Estimates for ideal, clean interfaces

{"formula": "P6₃/mmc Mg(101̄1)/R3̄ ZnSnF₆(011̄2) junction", "xc": "ML-estimated r2SCAN+rVV10", "remark": "this method failed a lab check: work of separation", "work of separation [J/m²]": 3.31}
{"formula": "P42/mnm RuO2(110) on Pbcn FeAl3Si2(001)", "xc": "ML-estimated r2SCAN+rVV10", "work of separation [J/m²]": 4.03}
{"formula": "Pnma IrGe(001)/Pm3̄m CsPbF₃(100) junction", "xc": "ML-estimated r2SCAN+rVV10", "remark": "this method failed a lab check: work of separation", "work of separation [J/m²]": 0.7}
{"formula": "P1̄ In₄Sn₃O₁₂(001)/P6₃/mmc MnTe(101̄2) junction", "xc": "ML-estimated r2SCAN+rVV10", "work of separation [J/m²]": 1.45}
{"formula": "Pm-3m TbZn(100) on R-3m Pt2Te3(0001)", "xc": "ML-estimated r2SCAN+rVV10", "work of separation [J/m²]": 2.1}
{"formula": "Fm-3m NiSi2(111) on Fm-3m NaF(100)", "xc": "ML-estimated r2SCAN+rVV10", "remark": "this method failed a lab check: work of separation", "work of separation [J/m²]": 0.4}
{"formula": "R3̄m SrSn₂As₂(0001)/Im3̄m Na(110) junction", "xc": "ML-estimated r2SCAN+rVV10", "work of separation [J/m²]": 0.62}
{"formula": "Pm3̄m HfIr₃(111)/Cmcm VB(010) junction", "xc": "ML-estimated r2SCAN+rVV10", "work of separation [J/m²]": 5.32}
{"formula": "P6₃/mmc Hf(101̄0)/P4/mmm K₂PtCl₄(111) junction", "xc": "ML-estimated r2SCAN+rVV10", "remark": "this method failed a lab check: work of separation", "work of separation [J/m²]": 2.63}
{"formula": "P6/mmm ScB₂(101̄1)/P6₃/mmc Ti₂AlC(0001) junction", "xc": "ML-estimated r2SCAN+rVV10", "work of separation [J/m²]": 3.74}
{"formula": "Pm3̄m ErMg(111)/R3̄ MnTiO₃(0001) junction", "xc": "ML-estimated r2SCAN+rVV10", "remark": "this method failed a lab check: work of separation", "work of separation [J/m²]": 2.9}
{"formula": "P21/m TaSe3(001) on P63/mmc Os(10-11)", "xc": "ML-estimated r2SCAN+rVV10", "work of separation [J/m²]": 2.43}